At the ML-HSE06 + spin-orbit coupling level, a Ga₀.₅In₀.₅P/AlSb₀.₃₁₂₅As₀.₆₈₇₅ heterostructure (substrate: In₀.₈₇₅Al₀.₁₂₅P(001)) (remark: this method failed a lab check) shows a conduction band discontinuity ΔEc (positive if higher in AlAs₀.₆₈₇₅Sb₀.₃₁₂₅) of 0.25 eV.

At the ML-HSE06 + spin-orbit coupling level, a MgTe₀.₄₃₇₅S₀.₅₆₂₅/In₀.₁₈₇₅Al₀.₇₅Ga₀.₀₆₂₅P heterostructure (substrate: Al₀.₇₅Ga₀.₂₅As(001)) (remark: this method failed a lab check) shows a conduction band discontinuity ΔEc (positive if higher in In₀.₁₈₇₅Al₀.₇₅Ga₀.₀₆₂₅P) of -0.51 eV.